Estimates from a network trained on simulations for real and hypothetical materials:

ML-r2SCAN meta-GGA run on tetragonal Fe2O6Zn3 (I-4m2, no. 119), (110) surface, from the bulk band edges finished: ionization potential = 6.17 eV
ML-r2SCAN meta-GGA run on triclinic Ag2Hg2S4SeSi (P1, no. 1), (101) surface, from the bulk band edges finished: ionization potential = 5.76 eV
ML-r2SCAN meta-GGA run on monoclinic O3Yb2 (C2/m, no. 12), (010) surface, from the bulk band edges finished: ionization potential = 4.84 eV
ML-r2SCAN meta-GGA run on monoclinic N5P3 (C2/c, no. 15), (11-3) surface, from the bulk band edges finished: ionization potential = 6.74 eV